Approximate values from a learned model for known or invented materials.

Compound, Space group, Functional, Absorptive part of the interband relative permittivity at 0.5 eV
Pd7MgAs2, I4/mmm, ML-r2SCAN, 51